Machine-learning estimates

ML-r²SCAN run on amorphous HfO2 covered by largely disordered LuTi, with 2 O/nm² at the interface (remark: a learned potential made the glass) finished: W_sep (unrelaxed) = 4.53 J/m2
ML-HSE06, on the structure from r2SCAN+rVV10 run on tetragonal Ca4MnTe5 in I-4 finished: electronic dielectric constant = 4.14
ML-r²SCAN run on CsAgCO3 in Pmn21 finished: static ε_r = 6.27
ML-r²SCAN run on hexagonal NiYZn (11-20) in P-62m finished: E_vac − E_F = 3.34 eV
ML-r2SCAN with HSE06 band edges run on Cu3VS4 in P-43m, Mg on Cu's site (remark: further charges may be stable) finished: E(+1/0) - E_VBM = 0.91 eV
ML-r²SCAN run on tetragonal Al11Ga4Zn in P4mm finished: bulk modulus = 85 GPa
ML-r²SCAN run on hexagonal lanthanum (La) in P63/mmc, isolated W solute atom finished: solution energy referenced to the solute's elemental chemical potential = 1.89 eV
ML-r2SCAN+rVV10 run on single-layer HfS2/Ir(110) interface finished: W_ad (unrelaxed) = 2.07 J/m2
ML-r²SCAN run on hexagonal potassium strontium carbonate fluoride (KSr(CO3)F) in P-6m2, (0001) surface finished: surface energy σ = 0.42 J/m2
ML-r²SCAN run on monoclinic FeLa8Ni2 in C2/m finished: elastic shear modulus = 11.0 GPa
ML-r²SCAN run on amorphous Mg48Si30Al22 oxide (remark: a learned potential made the glass) finished: predicted band gap including tail states = 4.09 eV
ML-r2SCAN+rVV10 run on NbTe2 in bilayer form (remark: this method failed a lab check) finished: interlayer separation energy = 0.452 J/m2
ML-r²SCAN run on tetragonal B4CN2O in P-421m finished: predicted VBM–CBM gap = 3.14 eV
ML-r2SCAN+rVV10 with HSE06 band edges run on P63/mmc Mo2GaC(0001) on Ima2 Ba2In2O5(100) (remark: this method failed a lab check) finished: n-type SBH = 0.48 eV
ML-r²SCAN run on Cr2CoB2 in Cmmm finished: bare plasma frequency ω_pl = 3.29 eV
ML-r2SCAN with HSE06 band edges run on ScNiSi deposited on Ge(001) (remark: this method failed a lab check) finished: n-type SBH = 0.36 eV
ML-r2SCAN+rVV10 run on Nb2SiTe4 in bilayer form (remark: this method failed a lab check) finished: interlayer separation energy = 0.327 J/m2
ML-r2SCAN, quasi-harmonic to first order run on inverse spinel nickel cobaltite in P4122 finished: r²SCAN orientation-averaged coefficient of linear thermal expansion at 300 K = 6.2 ppm/°C
ML-r²SCAN run on monoclinic O12Pt2SiTi3 in Cc finished: bulk modulus = 209 GPa
ML-r2SCAN with HSE06's shift run on amorphous Al0.78Sc0.15Y0.07O1.5 (remark: a learned potential made the glass; this method failed a lab check) finished: predicted optical band gap E_g from the Tauc plot = 5.95 eV
ML-HSE06 with spin–orbit coupling run on In0.6875Ga0.3125As/In0.75Al0.1875Ga0.0625As on GaAs(001) (remark: this method failed a lab check) finished: valence band step from In0.75Al0.1875Ga0.0625As to In0.6875Ga0.3125As = 0.09 eV
ML-HSE06 with spin–orbit coupling run on In0.3125Ga0.6875As0.25P0.75/Al0.125Ga0.875As on GaAs(001) (remark: this method failed a lab check) finished: conduction band step from In0.3125Ga0.6875As0.25P0.75 to Al0.125Ga0.875As = -0.06 eV
ML-r²SCAN run on PtCoO2 deposited on ZnO(000-1) finished: energy per unit interface area = -0.11 J/m2
ML-r²SCAN run on triclinic HfPu2S2Te4 in P-1, temperature: 300 finished: mean κ_lat at 300 K with no phonon–isotope scattering (r2SCAN phonon BTE) = 2.03 W m-1 K-1
ML-r²SCAN run on Ba2VN3 in Cmcm finished: bulk modulus = 83 GPa
ML-HSE06 run on amorphous Y0.44Al0.31Si0.2Ti0.05O1.625 (remark: a learned potential made the glass) finished: predicted band gap including tail states = 4.93 eV
ML-r2SCAN+rVV10 run on amorphous As11Ge18Se71 (remark: a learned potential made the glass) finished: Young's modulus = 13.4 GPa
ML-r²SCAN run on S in an hcp Co matrix (T = 600 K) finished: ΔG_seg at grain boundaries = -0.95 eV
ML-HSE06 run on monoclinic Fe4InO7Rb (12-2) in P21, from the bulk band edges finished: ionisation energy = 5.33 eV
ML-r²SCAN run on trigonal Al10Si7 (0001) in P-31m finished: E_vac − E_F = 4.22 eV
ML-r2SCAN+rVV10 run on amorphous Si41Ta34Te25 oxide (remark: a learned potential made the glass) finished: mass per unit volume = 4.96 g/cc
ML-r²SCAN run on monoclinic NiO6RhSr2 in P21/c finished: bulk modulus = 146 GPa